# Properties predicted by machine learning for known or invented materials

formula & symmetry & system & theory & remark & result \\
\hline
GaSi$_3$C$_3$N & C222$_1$ & - & ML-r2SCAN & - & electronic permittivity by r2SCAN 6.45 \\
AlIn & P4/mmm & neutral Al vacancy, Al-rich & ML-r2SCAN & - & formation energy -0.03 eV \\
junction between NaSbO3 and LaAl0.5Sc0.5O3, coherently strained to (001)-oriented BiAl0.75Ga0.25O3 & - & - & an ML model of a dielectric-dependent hybrid+SOC & this method failed a lab check & hole barrier from the first layer into the second -0.98 eV \\
strontium hafnium oxide glass (Sr$_{0.86}$Hf$_{0.14}$O$_{1.14}$) & - & - & ML-r²SCAN+rVV10 & a learned potential made the glass & density 5.08 g/cm³ \\
Mn2SiO4 & Pbca & - & ML-r2SCAN & - & static dielectric constant 10.6 \\
V$_4$ON$_3$ & P6$_3$mc & - & ML-r2SCAN & - & estimated band gap 0.00 eV \\
Sc$_2$In$_4$Ni$_3$ & Pnma & - & ML-PBEsol & - & formation energy -0.40 eV per atom \\
TlAgO$_6$ & R-3 & - & ML-r²SCANh & - & estimated band gap 1.43 eV \\